Properties predicted by machine learning for possibly hypothetical materials (not first-principles results):

When the NbGe2/GaAs (110) metal-semiconductor junction is calculated with ML-r²SCAN with HSE06 band edges (remark: this method failed a lab check), the electron barrier is 0.63 eV.

We ran ML-r²SCAN with HSE06 band edges on the Sm/AlGaN2 (000-1) metal-semiconductor junction (remark: this method failed a lab check; 4f levels left out) and found that its electron barrier is 1.79 eV.

When the Sm/c-BN (001) metal-semiconductor junction is calculated with ML-r²SCAN with HSE06 band edges (remark: this method failed a lab check; 4f levels left out), the electron barrier is 3.48 eV.

We ran ML-r²SCAN with HSE06 band edges on the PtSn2/In2AsP (110) metal-semiconductor junction (remark: this method failed a lab check) and found that its electron barrier is 0.03 eV.

We ran ML-r²SCAN with HSE06 band edges on the YGa2/CdSe (000-1) metal-semiconductor junction (remark: this method failed a lab check) and found that its electron barrier is -0.08 eV.

When the ScCo/Si (001) metal-semiconductor junction, with segregated As is calculated with ML-r²SCAN with HSE06 band edges (remark: this method failed a lab check), the electron barrier is 0.16 eV.

When the MgLa/CdZnTe2 (001) metal-semiconductor junction is calculated with ML-r²SCAN with HSE06 band edges (remark: this method failed a lab check), the electron barrier is 0.11 eV.

We ran ML-r²SCAN with HSE06 band edges on Ti2Ga3 on c-BN(001) (remark: this method failed a lab check) and found that its electron barrier is 3.05 eV.

We ran ML-r²SCAN with HSE06 band edges on VNi2Ga on diamond(111) (remark: this method failed a lab check) and found that its electron barrier is 4.08 eV.

When the V3Pt/ZnO (10-10) metal-semiconductor junction is calculated with ML-r²SCAN with HSE06 band edges (remark: this method failed a lab check), the electron barrier is -0.12 eV.

We ran ML-r²SCAN with HSE06 band edges on V3Ir on AlN(0001) (remark: this method failed a lab check) and found that its electron barrier is 2.63 eV.

We ran ML-r²SCAN with HSE06 band edges on the GdB6/AlSb (001) metal-semiconductor junction (remark: this method failed a lab check; 4f levels left out) and found that its electron barrier is 0.87 eV.